# Estimates from a network trained on simulations for known or invented materials (not calculations)

orthorhombic Yb3InAu6N2 (space group C222, orthorhombic) by ML-r2SCAN meta-GGA => imaginary part of the interband dielectric function at 1.5 eV 18.0
tetragonal BaZn2 (space group P4/nmm, tetragonal) by ML-r2SCAN meta-GGA => imaginary part of the interband dielectric function at 1.5 eV 20.3
rhombohedral Y2Co3Al2 (space group R-3m, rhombohedral) by ML-r2SCAN meta-GGA => imaginary part of the interband dielectric function at 1.5 eV 25.7
monoclinic Ba2ThCd4GaRh (space group C2/m, monoclinic) by ML-r2SCAN+rVV10 => imaginary part of the interband dielectric function at 1.5 eV 21.5
rhombohedral HfNb2Co9 (space group R-3m, rhombohedral) by ML-r2SCAN meta-GGA => imaginary part of the interband dielectric function at 1.5 eV 35.7
BaLa3Ga5Ni4 (space group I-4m2) by ML-r2SCAN meta-GGA => imaginary part of the interband dielectric function at 1.5 eV 21.8
trigonal CaAuIn4 (space group P321, trigonal) by ML-r2SCAN meta-GGA => imaginary part of the interband dielectric function at 1.5 eV 44.5
Ti4AuAlC2 (space group R3m) by ML-r2SCAN meta-GGA => imaginary part of the interband dielectric function at 1.5 eV 19.9
monoclinic Ta2PtP (space group P2_1/m, monoclinic) by ML-r2SCAN meta-GGA => imaginary part of the interband dielectric function at 1.5 eV 25.9
hexagonal Y2Cu3Ru6 (space group P-62m, hexagonal) by ML-r2SCAN meta-GGA => imaginary part of the interband dielectric function at 1.5 eV 43.7
rhombohedral Sc2GeAu4Pr (space group R-3m, rhombohedral) by ML-r2SCAN meta-GGA => imaginary part of the interband dielectric function at 1.5 eV 26.6
tetragonal Zr2Ti2InPd21 (space group I4mm, tetragonal) by ML-r2SCAN meta-GGA => imaginary part of the interband dielectric function at 1.5 eV 41.8
hexagonal Mg6PtGa2 (space group P-62m, hexagonal) by ML-r2SCAN meta-GGA => imaginary part of the interband dielectric function at 1.5 eV 37.4
monoclinic Gd3CoNi (space group C2/m, monoclinic) by ML-r2SCAN meta-GGA => imaginary part of the interband dielectric function at 1.5 eV 24.3
ScGa3 (space group I-42m) by ML-r2SCAN meta-GGA => imaginary part of the interband dielectric function at 1.5 eV 46.1
tetragonal CuCrOGe (space group P4/nmm, tetragonal) by ML-r2SCAN meta-GGA => imaginary part of the interband dielectric function at 1.5 eV 16.6